# ML estimates for possibly hypothetical materials

ML-r2SCAN, quasi-harmonic to first order gives Ga₂Pt₂O₇ [Fd3̄m, No. 227] an average linear CTE at 300 K (r2SCAN) of 7 ppm/K.
ML-r2SCAN+rVV10 gives amorphous Fe70Si30 oxide (remark: a learned potential made the glass) a density of 4.0 g cm⁻³.
ML-r2SCAN+rVV10 with HSE06 band edges gives L-Mg₂NF(001) grown on tetragonal CaO₂(001), coincidence cell 2 a band offset VBM(Mg₂NF) − VBM(CaO₂) of 1.6 eV.
ML-r2SCAN+rVV10 gives Ge4H10N8NiS2 [C2/c] a CBM effective mass of 2.3 m_0.
ML-DFT (r2SCAN) predicts that amorphous Ge85Cu15 oxide (remark: a learned potential made the glass) has a low-frequency dielectric constant of 6.4.
an ML model of a dielectric-dependent hybrid + spin-orbit coupling gives the LaₓY₁₋ₓInO₃ (x = 0.5)/Ba₀.₅Sr₀.₅Zr₀.₂₅Hf₀.₇₅O₃ heterojunction, coherently strained to (001)-oriented CaTiO₃ (remark: this method failed a lab check) a band offset VBM(La₀.₅Y₀.₅InO₃) − VBM(Ba₀.₅Sr₀.₅Zr₀.₂₅Hf₀.₇₅O₃) of 0.7 eV.
ML-DD-RSH-CAM predicts that Si on Al's site in YAl3(BO3)4 [R32] (remark: further charges may be stable) has a (0/-) charge transition level above the VBM of 8.3 eV.
ML-r2SCAN+rVV10 gives face-centered cubic Au(111) grown on orthorhombic Ag₂O₃(110) (remark: this method failed a lab check) a W_sep of 2.1 J/m2.
ML-DFT (r2SCAN) gives YNi2Au3 [F-43m] a free-carrier plasma frequency of 3.3 eV.
ML-hybrid DFT (HSE06) gives Sr₄BPdNF₁₀ [P4/n, No. 85] a predicted electronic band gap of 3.2 eV.
ML-r2SCAN+rVV10 with HSE06 band edges gives P63/mmc Ti(0001) on R-3m AgScO2(01-12) (remark: this method failed a lab check) a Schottky barrier to the conduction band of 0.9 eV.
ML-r2SCAN+rVV10 with HSE06 band edges predicts that cubic GaP(100) grown on cubic SrTiO₃(110), coincidence cell 2 has a band offset VBM(GaP) − VBM(SrTiO₃) of 2.7 eV.